# Approximate values from a learned model

MnPd2In8 (space group Cmmm) by ML-r2SCAN meta-GGA => estimated VBM–CBM gap 0.0 eV